# Neural-network predictions for known or invented materials (not simulated directly)

LiSc₂SbS₅ (Pnma)
functional: ML-r2SCAN meta-GGA
G: 26.6 GPa

Cs₂GeTe₄ (Pnma)
functional: ML-r2SCAN meta-GGA
κL (avg., isotopically pure, 300 K, r2SCAN-BTE): 0.35 W/m·K

Ba₀.₅Pb₀.₅Ti₀.₇₅Ge₀.₂₅O₃/KSb₀.₂₅Ta₀.₇₅O₃ interface grown on AgSbO₃(001)
functional: an ML model of a dielectric-dependent hybrid + SOC
remark: this method failed a lab check
band offset VBM(first layer) − VBM(second layer): 1.36 eV

Mg₆RhCu₅ (Amm2)
functional: ML-r2SCAN meta-GGA
formation energy from the elements: -0.13 eV per atom

MoRh4 (P63/mmc), (20-21) surface
functional: ML-r²SCAN+rVV10
surface energy γ: 3.05 J m-2

β-Al0.75In0.25GaO3/β-Al1.5In0.5O3 on β-Ga2O3(001)
functional: an ML model of a dielectric-dependent hybrid + SOC
remark: this method failed a lab check
band offset VBM(first layer) − VBM(second layer): 0.23 eV

Y10Mo3W2O30 (P-43n)
functional: ML-r2SCAN meta-GGA
low-frequency dielectric constant: 17.2

P63/mmc C(0001) on F-43m BP(110)
functional: ML-r²SCAN+rVV10
remark: this method failed a lab check
interfacial work of separation: 0.29 J m-2

LaAl₂CrFe₃ (P2₁3)
functional: ML-r2SCAN meta-GGA
Drude plasma energy ħΩ_p: 1.74 eV

Ti₇SnNb₈Sb₈O₄₈ (P1)
functional: ML-r2SCAN meta-GGA
κL (avg., isotopically pure, 300 K, r2SCAN-BTE): 1.89 W/m·K

amorphous N90Ti10 oxide
functional: ML-r²SCAN with HSE06's shift
remark: a learned potential made the glass; this method failed a lab check
predicted Tauc gap: 4.10 eV

non-crystalline Co₅₅Fe₂₅Ti₁₄Nb₆ (at.%)
functional: ML-r2SCAN meta-GGA
remark: a learned potential made the glass; the modulus is about 15% above a fully relaxed glass's
Young's modulus E: 149 GPa